Approximate values from a learned model for possibly hypothetical materials (not first-principles results):

At the ML-DFT-PBEsol level, a (001)-oriented Eu₂BiS₄ surface (Pnma, #62) shows a work function Φ of 4.99 eV.